{"formula": "Al2AsP", "sg": "R3m", "case": "P on Al's site", "xc": "ML-HSE06", "remark": "further charges may be stable", "(0/-1) charge transition level above the VBM [eV]": 2.12}
{"formula": "Mg2SiO4(101)/MgCN2(01-12) stack", "xc": "ML-r²SCAN+rVV10", "remark": "this method failed a lab check", "separation work [J/m^2]": 1.19}
{"formula": "Ta2Nb2SiNi18Ge", "sg": "P1", "xc": "ML-r2SCAN", "remark": "without LO-TO splitting", "maximum zone-center phonon frequency (no LO-TO splitting) [cm^-1]": 332}
{"formula": "amorphous Si50K24Na13Ge13 oxide", "xc": "ML-r²SCAN with HSE06's shift", "remark": "a learned potential made the glass; this method failed a lab check", "predicted Tauc gap [eV]": 5.29}
{"formula": "monolayer ZrS2 on Y(0001)", "xc": "ML-r²SCAN+rVV10 with HSE06 band edges", "remark": "this method failed a lab check", "Schottky barrier Φn [eV]": 0.44}
{"formula": "strontium nickel tin sulfide Sr4Ni6Sn8S", "sg": "R3", "case": "(02-21)-oriented surface", "xc": "ML-r2SCAN", "workfunction [eV]": 3.72}
{"formula": "titanium magnesium gold nitride Ti5Mg2AuN2", "sg": "P-6m2", "xc": "ML-r2SCAN", "predicted energy gap [eV]": 0.00}
{"formula": "ordered Rb0.5K0.5ZnCl3", "sg": "C2/c", "xc": "ML-r²SCAN+rVV10", "electron effective mass m* [m_e]": 0.48}
{"formula": "Na2PtO2(001)/RuAs2(010) heterojunction", "xc": "ML-r²SCAN+rVV10 with HSE06 band edges", "valence band offset of Na2PtO2 with respect to RuAs2 [eV]": 0.02}
{"formula": "cadmium tin nitride CdSnN2", "sg": "Pna21", "case": "(110)-oriented surface, from the bulk band edges", "xc": "ML-r2SCAN", "ionization potential (IP) [eV]": 5.47}
{"formula": "scandium telluride Sc2Te3", "sg": "Immm", "xc": "ML-r²SCAN+rVV10", "formation energy from the elements [eV/atom]": -1.42}
{"formula": "TiAl2 on top of ZnTe(001)", "xc": "ML-r2SCAN", "interfacial energy γ [J/m^2]": 1.02}
{"formula": "CdTe–HgxCd1−xTe (x = 0.5625) heterointerface on a (001) Zn0.1875Mg0.8125Te substrate", "xc": "ML-HSE06 + spin-orbit coupling", "remark": "this method failed a lab check", "valence band offset of CdTe with respect to Hg0.5625Cd0.4375Te [eV]": -0.28}
{"formula": "C4H5Lu3O5", "sg": "P-1", "xc": "ML-r²SCAN+rVV10", "effective mass (holes) [m_e]": 4.3}
{"formula": "amorphous Sb80Al20 oxide", "xc": "ML-HSE06", "remark": "a learned potential made the glass", "predicted gap with tail states [eV]": 3.58}
{"formula": "Mn5Rh6Si", "sg": "Immm", "case": "(001) surface", "xc": "ML-RPBE", "N adsorption energy (RPBE) [eV]": -0.47}
{"formula": "LiAlP2S6", "sg": "Fdd2", "case": "Al vacancy, in the growth that favours it most", "xc": "ML-r²SCAN with HSE06 band edges", "remark": "further charges may be stable", "formation energy with the Fermi level at midgap [eV]": 1.46}
{"formula": "copper silicide Cu2Si", "sg": "Fm-3m", "xc": "ML-r2SCAN", "plasma frequency [eV]": 9.35}
{"formula": "Ba6PdRu2O12Cl2", "sg": "P-3m1", "xc": "ML-r²SCAN and HSE06", "ion-clamped dielectric constant": 3.86}
{"formula": "vanadium ruthenium arsenide VRuAs", "sg": "F-43m", "case": "(110)-oriented surface", "xc": "ML-r²SCAN+rVV10", "ionization potential (IP) [eV]": 4.35}
{"formula": "BaHo7In7Se14S2", "sg": "P1", "xc": "ML-HSE06", "ion-clamped dielectric constant": 8.5}
{"formula": "C20H20NiN2O8", "sg": "P-1", "xc": "ML-r²SCAN+rVV10", "remark": "without LO-TO splitting", "maximum zone-center phonon frequency (no LO-TO splitting) [cm^-1]": 3467}
{"formula": "glassy SiMgTiOxNy (Si:Mg:Ti = 78:14:8, O:N = 61:39)", "xc": "ML-r2SCAN", "remark": "a learned potential made the glass", "predicted gap with tail states [eV]": 2.10}
{"formula": "strontium copper scandium sulfide SrCuScS3", "sg": "Cmcm", "case": "Cu_{i} migration, ion charge: 1, path: the easiest", "xc": "ML-HSE06 on a learned potential's paths", "barrier height for migration [eV]": 0.43}
{"formula": "MgCl6", "sg": "P-1", "case": "(011) surface", "xc": "ML-r2SCAN", "E_surf [J/m^2]": 0.08}
{"formula": "pyrochlore Pr2Zr2O7", "case": "for T = 300 K", "xc": "ML-r2SCAN", "lattice contribution to thermal conductivity in the isotopically pure limit [W/m-K]": 1.91}
{"formula": "ZnxCd1−xSe (x = 0.3125)–ZnSe1−xTex (x = 0.5625) heterointerface on a (001) InP substrate", "xc": "ML-HSE06 + spin-orbit coupling", "remark": "this method failed a lab check", "conduction band offset of ZnSe0.4375Te0.5625 with respect to Zn0.3125Cd0.6875Se [eV]": 0.91}
{"formula": "vanadium in platinum at 450 K", "xc": "ML-r2SCAN", "free energy change per solute atom on segregation from the bulk to grain boundaries [eV]": -0.01}
{"formula": "half-Heusler LiInSi", "case": "neutral silicon monovacancy (VSi), Si-rich conditions", "xc": "ML-r2SCAN", "defect formation enthalpy ΔHf [eV]": 1.79}
{"formula": "Pt(111)/MgSiN2(100) interface", "xc": "ML-r²SCAN+rVV10", "remark": "this method failed a lab check", "ideal work of separation (W_sep) [J/m^2]": 2.58}
{"formula": "P63/mmc Nb4AlC3(0001) on F-43m ScAuSn(100)", "xc": "ML-r²SCAN+rVV10 with HSE06 band edges", "remark": "this method failed a lab check", "Schottky barrier Φn [eV]": 0.28}
{"formula": "Y3Cu16P3", "sg": "Amm2", "case": "(011) surface", "xc": "ML-r2SCAN", "workfunction [eV]": 4.12}